Calculated results with some random noise added

approximate DFT-HSE06 run on HfSiO4 (I41/amd), Ti on Hf's site next to Y on Hf's site finished: pairing energy (isolated defects minus complex) for Ti_Hf (q = -1) + Y_Hf (q = -1) -> (Ti_Hf-Y_Hf) (q = -2) = 0.14 eV
approximate DFT-HSE06 run on m-zirconium oxide, substitutional N on the O site complexed with substitutional Y on the Zr site (N_O–Y_Zr) finished: pairing energy (isolated defects minus complex) for EF at the CBM = -0.02 eV
approximate DFT-HSE06 run on gallium(III) arsenide, As antisite on the Ga site complexed with substitutional N on the As site (As_Ga–N_As) finished: pairing energy (isolated defects minus complex) for EF at midgap = 0.89 eV
approximate DFT-HSE06 run on cubic yttrium(III) oxide (Ia-3), Y vacancy complexed with an interstitial H atom (V_Y–Hᵢ) (remark: the host may rearrange around v_Y–H_i(+2); the host may rearrange around v_Y(+1)) finished: pairing energy (isolated defects minus complex) for V_Y (q = +1) + Hᵢ (q = +1) -> (V_Y-Hᵢ) (q = +2) = 0.97 eV